Mn2FeGeTe7 (I4/m) by ML-r2SCAN+rVV10 → DOS(EF) (with SOC) 0.397 per eV per atom
Pu2Mo3Ge4 (P21/c) by ML-DFT (r2SCAN) → spin polarisation of the current -26 %